Machine-learning estimates for possibly hypothetical materials:

RbTh2(PO4)3 (space group C2/c) by ML-r2SCAN + SOC -> valence-band spin-splitting energy 0.00 meV
Al2SbP (space group P-4m2) by ML-r2SCAN+rVV10 and r2SCAN -> highest piezoelectric harvester figure of merit 0.01 GPa
RhLaBa3O6 (space group R-3c, no. 167) by ML-r2SCAN meta-GGA -> atomisation energy per atom 5.66 eV per atom
ordered Na0.5Li3.5CrAsO6 (space group C2, no. 5) by ML-r2SCAN+U -> magnon bandwidth W 16.3 meV